Surrogate-model predictions

Task: estimate the ML-HSE06 result for the La_{Zn}–Sn_{Zn} complex in IGZO (P2/m) (an ordered alloy).
Answer: binding energy of the complex for (La_{Zn}-Sn_{Zn}) (q = +3) from La_{Zn} (q = +1) + Sn_{Zn} (q = +2) (energy cost of separating the pair) -0.55 eV

Task: estimate the surrogate HSE06 result for the Ga_{Si}–v_{O} complex in hafnium silicate (I4_1/amd).
Answer: binding energy of the complex for (Ga_{Si}-v_{O}) (q = +2) from Ga_{Si} (q = 0) + v_{O} (q = +2) (energy cost of separating the pair) 1.29 eV

Q: What does estimated HSE06 give for the C_{Zr}–Se_{O} complex in baddeleyite (zirconia) (remark: shallow levels aren't counted)?
A: The ε(4+/6+) − E_v is 0.42 eV.

Task: estimate the ML-HSE06 result for the P_{Al}–Zr_{Al} complex in alpha-alumina (remark: shallow levels aren't counted).
Answer: ε(-/+) − E_v 5.58 eV

Q: What does surrogate HSE06 give for the As_{O}–Ta_{Zn} complex in wurtzite zinc oxide (P6_3mc)?
A: The binding energy of the complex for n-type limit, E_F = E_c (energy cost of separating the pair) is 1.22 eV.

Q: What does surrogate HSE06 give for the Cd_{Si}–Mo_{Zr} complex in zircon (ZrSiO4)?
A: The binding energy of the complex for (Cd_{Si}-Mo_{Zr}) (q = -3) from Cd_{Si} (q = -2) + Mo_{Zr} (q = -1) (energy cost of separating the pair) is -0.35 eV.

Task: estimate the ML-predicted HSE06 result for the Cu_{Hf}–Re_{Hf} complex in ferroelectric orthorhombic hafnium oxide.
Answer: binding energy of the complex for (Cu_{Hf}-Re_{Hf}) (q = 0) from Cu_{Hf} (q = -2) + Re_{Hf} (q = +2) (energy cost of separating the pair) 1.41 eV

Task: estimate the ML-HSE06 result for the As_{Si}–Cl_{Si} complex in diamond cubic silicon (Fd-3m) (remark: shallow levels aren't counted).
Answer: ε(0/+) − E_v 0.77 eV

Q: What does surrogate HSE06 give for the B_{Ga}–Ta_{Ga} complex in β-gallium oxide (C2/m)?
A: The binding energy of the complex for (B_{Ga}-Ta_{Ga}) (q = 0) from B_{Ga} (q = 0) + Ta_{Ga} (q = 0) (energy cost of separating the pair) is 0.27 eV.

Q: What does estimated HSE06 give for the S_{N}–W_{B} complex in boron nitride (F-43m)?
A: The binding energy of the complex for (S_{N}-W_{B}) (q = -1) from S_{N} (q = +1) + W_{B} (q = -1) + e⁻ (energy cost of separating the pair) is 1.88 eV.

Q: What does surrogate HSE06 give for the Cl_{N}–In_{Ga} complex in wurtzite gallium nitride (P6_3mc)?
A: The binding energy of the complex for E_F = E_v + E_g/2 (energy cost of separating the pair) is -0.05 eV.

Q: What does ML-estimated HSE06 give for the Al_{Zn}–Fe_{i} complex in zinc-blende ZnSe?
A: The binding energy of the complex for (Al_{Zn}-Fe_{i}) (q = +1) from Al_{Zn} (q = +1) + Fe_{i} (q = 0) (energy cost of separating the pair) is 0.12 eV.

Task: estimate the ML-estimated HSE06 result for the Ge_{C}–O_{C} complex in 4H-silicon carbide.
Answer: binding energy of the complex for E_F = E_v + E_g/2 (energy cost of separating the pair) 0.28 eV

Task: estimate the ML-HSE06 result for In on Ga's site next to Ti on Ga's site in zinc-blende GaAs (F-43m) (remark: shallow levels aren't counted).
Answer: E_c − ε(0/+) 0.67 eV

Q: What does ML-estimated r2SCAN give for cadmium interstitial migration in tungsten diselenide (P6_3/mmc) (bulk 2H, neutral)?
A: The migration barrier is 1.2 eV.

Q: What does ML-predicted r2SCAN give for cobalt interstitial migration in lanthanum aluminate (R-3c) (rhombohedral, +3 charge state)?
A: The migration barrier is 2.58 eV.

Task: estimate the ML-predicted HSE06 result for the Mn_{Al}–Ni_{Al} complex in wurtzite aluminum nitride.
Answer: binding energy of the complex for neutral pair from neutral constituents (energy cost of separating the pair) 0.59 eV

Q: What does ML-predicted HSE06 give for the v_{O}–Na_{i} complex in ordered Hf0.5Zr0.5O2 (Pc) (an ordered alloy) (remark: shallow levels aren't counted)?
A: The ε(0/+) − E_v is 4.75 eV.

Q: What does ML-r2SCAN give for migration of the As_{P}–v_{P} pair in gallium phosphide (F-43m) (zinc-blende, +1 charge state)?
A: The migration barrier is 2.8 eV.

Task: estimate the ML-predicted HSE06 result for the Fe_{Sn}–v_{O} complex in rutile tin dioxide.
Answer: binding energy of the complex for n-type limit, E_F = E_c (energy cost of separating the pair) 0.21 eV

Q: What does estimated HSE06 give for the Cl_{O}–Ge_{La} complex in A-lanthanum oxide?
A: The binding energy of the complex for (Cl_{O}-Ge_{La}) (q = +2) from Cl_{O} (q = +1) + Ge_{La} (q = +1) (energy cost of separating the pair) is 0.89 eV.

Task: estimate the ML-predicted HSE06 result for the Nb_{Mo}–v_{S} complex in 2H-molybdenum disulfide.
Answer: binding energy of the complex for (Nb_{Mo}-v_{S}) (q = -1) from Nb_{Mo} (q = -1) + v_{S} (q = 0) (energy cost of separating the pair) 0.06 eV

Q: What does ML-estimated HSE06 give for Be on Ge's site next to F on O's site in α-quartz GeO2 (P3121) (remark: shallow levels aren't counted)?
A: The ε(0/+) − E_v is 1.53 eV.

Task: estimate the ML-HSE06 result for the Te_{Ge}–Li_{i} complex in diamond-cubic germanium (Fd-3m).
Answer: binding energy of the complex for (Te_{Ge}-Li_{i}) (q = +1) from Te_{Ge} (q = +2) + Li_{i} (q = +1) + 2 e⁻ (energy cost of separating the pair) 0.06 eV

Q: What does ML-estimated HSE06 give for the S_{C}–Zr_{C} complex in carbon (Fd-3m)?
A: The binding energy of the complex for (S_{C}-Zr_{C}) (q = -2) from S_{C} (q = -1) + Zr_{C} (q = 0) + e⁻ (energy cost of separating the pair) is 1.62 eV.

Q: What does ML-predicted r2SCAN give for tantalum interstitial migration in ordered Si0.5Ge0.5 (F-43m) (ordered zinc-blende, +3 charge state)?
A: The migration barrier is 1.79 eV.

Q: What does surrogate HSE06 give for the Zr_{Si}–H_{i} complex in beta-silicon nitride (P6_3/m)?
A: The binding energy of the complex for E_F = E_v + E_g/2 (energy cost of separating the pair) is 0.31 eV.

Task: estimate the ML-estimated r2SCAN result for migration of the Lu_{Be}–v_{Be} pair in beryllium oxide (P6_3mc) (wurtzite, -1 charge state).
Answer: migration barrier 2.52 eV

Task: estimate the ML-HSE06 result for the Ag_{In}–Ca_{In} complex in bixbyite indium oxide.
Answer: binding energy of the complex for (Ag_{In}-Ca_{In}) (q = -2) from Ag_{In} (q = -1) + Ca_{In} (q = -1) (energy cost of separating the pair) -0.1 eV